GeAs2O7 [P21], (011)-oriented surface, from the bulk band edges by ML-r2SCAN => ionization potential (IP) 9.8 eV
MgSiAs2 [I-42d], V_{As} defect by ML-r2SCAN+rVV10 with HSE06 band edges (remark: further charges may be stable) => E(0/−) - E_VBM 1.0 eV